Estimates for ideal, clean interfaces

ML-predicted r2SCAN+rVV10 gives aluminum (111) deposited on tantalum pentoxide (111) (remark: this method failed a lab check: a work of adhesion's change between two substrates) a separation work of 1.03 J m-2.